Compound, Symmetry, Functional, Remark, Result
Zn(10-10)–single-layer HfSe2 interface, -, ML-r2SCAN+rVV10, -, unrelaxed work of separation 0.43 J/m²
LaCo3S4, Pm-3n, ML-r²SCAN, without LO-TO splitting, highest zone-center phonon frequency 359 cm⁻¹